Estimated by a model fitted to DFT

* zinc-blende InP, F_P-H_i pair: ML-predicted HSE06 binding energy of the pair in charge state +1 1.59 eV
* wurtzite GaN [P63mc], Sn_Ga-Li_i pair: ML-HSE06 (remark: shallow levels aren't counted) +2/0 level relative to the VBM 3.04 eV